These calculated values have been blurred a little, so none is exact

The Be-C pair (Be_{Ga}–C_{O}) in monoclinic Ga2O3 was studied in approximate DFT-HSE06 (remark: Be_Ga–C_O(+5) has rearranged away from the named sites; Be_Ga–C_O(+5) may not be converged), where its binding energy of the complex (energy released on pairing) for (Be_{Ga}–C_{O}) (q = +5) from Be_{Ga} (q = +1) + C_{O} (q = +4) equals 5.42 eV.
The Ge-N pair (Ge_{Zr}–N_{O}) in monoclinic ZrO2 was studied in approximate DFT-HSE06 (remark: the host may rearrange around Ge_Zr–N_O(+7); Ge_Zr–N_O(+7) may not be converged), where its binding energy of the complex (energy released on pairing) for Fermi level at the host's own trapped hole's level equals 1.54 eV.